# Values estimated by a neural network for real and hypothetical materials (not first-principles results)

With ML-r2SCAN meta-GGA, we obtain for ScNiB (space group Pnma) an elastic constant (C44) of 111.2 GPa.

Calculations on BaSe2O7 (space group P-1) with ML-r2SCAN meta-GGA yield an elastic constant (C44) of 10.3 GPa.

With ML-r2SCAN meta-GGA, we obtain for Ba2Ce6MoW4 (space group F-43m) an elastic constant (C44) of 22.0 GPa.

With ML-r2SCAN meta-GGA, we obtain for CuZnSi2O6 (space group P1) an elastic constant (C44) of 44.5 GPa.

With ML-r2SCAN meta-GGA, we obtain for CaAl₂CoPd₁₁Rh₂ (space group R3m) an elastic constant (C44) of 51.4 GPa.

Calculations on Ti₆PdGe₂ (space group P6̄2m) with ML-r2SCAN meta-GGA yield an elastic constant (C44) of 85.4 GPa.

Calculations on Sc₃Nb₈Ru₁₀RhAu₂ (space group R3) with ML-r2SCAN meta-GGA yield an elastic constant (C44) of 82.6 GPa.

With ML-r2SCAN meta-GGA, we obtain for BaMnIrP₂ (space group I4̄m2) an elastic constant (C44) of 39.0 GPa.

With ML-r2SCAN meta-GGA, we obtain for La₅Pd₁₉P₁₂ (space group P6̄2m) an elastic constant (C44) of 45.3 GPa.

Calculations on FrGd₂Ag₃Te₅ (space group Cmcm) with ML-r2SCAN+rVV10 yield an elastic constant (C44) of 17.3 GPa.

Calculations on CeCoIn (space group P6₃/mcm) with ML-r2SCAN meta-GGA yield an elastic constant (C44) of 36.7 GPa.

With ML-r2SCAN meta-GGA, we obtain for ScMgPdIn (space group F4̄3m) an elastic constant (C44) of 61.8 GPa.

With ML-r2SCAN meta-GGA, we obtain for TeMg₂Au (space group Cmcm) an elastic constant (C44) of 17.5 GPa.

With ML-r2SCAN meta-GGA, we obtain for ScRu₂Al₄ (space group I4/mmm) an elastic constant (C44) of 95.4 GPa.

With ML-r2SCAN meta-GGA, we obtain for Mg₆Sn₂ON (space group Fm3̄m) an elastic constant (C44) of 49.3 GPa.

Calculations on HfZn₄GeP₄Pd₂Rh₄ (space group P6̄m2) with ML-r2SCAN meta-GGA yield an elastic constant (C44) of 46.8 GPa.

Calculations on Sc₂MoNi₉ (space group P4/mmm) with ML-r2SCAN meta-GGA yield an elastic constant (C44) of 114.7 GPa.

Calculations on Sr4Nb4O11 (space group Cmmm) with ML-r2SCAN meta-GGA yield an elastic constant (C44) of 65.7 GPa.

With ML-r2SCAN+rVV10, we obtain for SrSn₂Bi (space group P4/mmm) an elastic constant (C44) of 23.1 GPa.

With ML-r2SCAN meta-GGA, we obtain for Ca12Ga5Co5Au2 (space group Pm) an elastic constant (C44) of 24.1 GPa.

Calculations on Er₂ScAgPt₂ (space group P4̄3m) with ML-r2SCAN meta-GGA yield an elastic constant (C44) of 31.9 GPa.

With ML-r2SCAN+U, we obtain for CsZrF₄ (space group Cmmm) an elastic constant (C44) of 5.9 GPa.

With ML-r2SCAN meta-GGA, we obtain for Ca₁₂Ge₈Pd₃Ru₆Pt₅ (space group P4̄m2) an elastic constant (C44) of 38.4 GPa.

With ML-r2SCAN meta-GGA, we obtain for LaCoRhBi₂ (space group I4̄m2) an elastic constant (C44) of 28.0 GPa.

Calculations on Mn₃Zn₄₂Bi₇Pd₁₄ (space group C2) with ML-r2SCAN meta-GGA yield an elastic constant (C44) of 35.1 GPa.

Calculations on La₄Si₆SnPdPt₈ (space group P4̄m2) with ML-r2SCAN meta-GGA yield an elastic constant (C44) of 60.0 GPa.

With ML-r2SCAN meta-GGA, we obtain for NbRhPt₂ (space group Pmmn) an elastic constant (C44) of 93.5 GPa.

Calculations on CaMoNiBa2 (space group I-4m2) with ML-r2SCAN meta-GGA yield an elastic constant (C44) of 10.2 GPa.

With ML-r2SCAN meta-GGA, we obtain for Ba₃ScAl₈ (space group R3m) an elastic constant (C44) of 38.0 GPa.

Calculations on ordered Zr₀.₅Ti₀.₅CuSi₂ (space group P4mm) with ML-r2SCAN meta-GGA yield an elastic constant (C44) of 116.2 GPa.

Calculations on YHf₄Sn₆ (space group I4̄2m) with ML-r2SCAN meta-GGA yield an elastic constant (C44) of 45.0 GPa.

Calculations on Nd₃IrO₇ (space group P2₁/m) with ML-r2SCAN meta-GGA yield an elastic constant (C44) of 73.1 GPa.